Mn5Hf2B4 (Fmmm); ML-r²SCAN; electrical resistivity times electron MFP: 20.3 ×10⁻¹⁶ Ω m²
Au2Ba7N2 (C2/m); ML-r²SCAN; electrical resistivity times electron MFP: 61.5 ×10⁻¹⁶ Ω m²